Estimated by a model fitted to DFT

According to ML-predicted r2SCAN+rVV10, the Pm-3m Ba3SnO(110)/I-43m Pd16S7(110) interface has a work of separation W_sep of 1.8 J/m2.

According to ML-predicted r2SCAN+rVV10, the Pm-3m TbMg(100)/Amm2 BaTiO3(100) interface (remark: this method failed a lab check: work of separation) has a work of separation W_sep of 2.77 J/m2.

According to ML-predicted r2SCAN+rVV10, the P-6m2 GaSe(0001)/Fm-3m AgCl(100) interface has a work of separation W_sep of 0.35 J/m2.

At the ML-predicted r2SCAN+rVV10 level, the Pnma IrGe(001)/C2/m Lu2Si2O7(010) interface (remark: this method failed a lab check: work of separation) shows a work of separation W_sep of 1.25 J/m2.

At the ML-predicted r2SCAN+rVV10 level, the P6_3/mmc La(0001)/Fddd Sc2S3(001) interface (remark: this method failed a lab check: work of separation) shows a work of separation W_sep of 1.93 J/m2.

At the ML-predicted r2SCAN+rVV10 level, the I4/mmm HfH2(101)/P4/mbm V3B2(110) interface shows a work of separation W_sep of 3.72 J/m2.

According to ML-predicted r2SCAN+rVV10, the P4/mmm Sr2Nb5O9(001)/Im-3m Cr(110) interface has a work of separation W_sep of 2.1 J/m2.

At the ML-predicted r2SCAN+rVV10 level, the Pm-3m VRh3(100)/Pm-3m LaPb3(100) interface shows a work of separation W_sep of 2.85 J/m2.

According to ML-predicted r2SCAN+rVV10, the Pbcn Mo2C(010)/Pm-3m Fe4N(111) interface has a work of separation W_sep of 4.84 J/m2.

At the ML-predicted r2SCAN+rVV10 level, the Pm-3m Ti3AlC(100)/R-3c LaAlO3(10-14) interface (remark: this method failed a lab check: work of separation) shows a work of separation W_sep of 1.8 J/m2.

According to ML-predicted r2SCAN+rVV10, Pm-3m LaCd(110) on Fm-3m DyH2(111) has a work of separation W_sep of 1.38 J/m2.

At the ML-predicted r2SCAN+rVV10 level, Fd-3m LaMg2(110) on P2/c GdTaO4(010) (remark: this method failed a lab check: work of separation) shows a work of separation W_sep of 1.38 J/m2.

At the ML-predicted r2SCAN+rVV10 level, I41/amd YSi2(001) on I-4 Zr3Te(110) shows a work of separation W_sep of 3.71 J/m2.

At the ML-predicted r2SCAN+rVV10 level, the R-3m Bi(01-12)/F-43m InSb(100) interface (remark: this method failed a lab check: work of separation) shows a work of separation W_sep of 0.59 J/m2.

At the ML-predicted r2SCAN+rVV10 level, the Pbam Y4C5(100)/R-3m RbLuSe2(0001) interface (remark: this method failed a lab check: work of separation) shows a work of separation W_sep of 0.24 J/m2.

At the ML-predicted r2SCAN+rVV10 level, Pm-3m VRh3(111) on Pm-3m ErMg(111) shows a work of separation W_sep of 3.69 J/m2.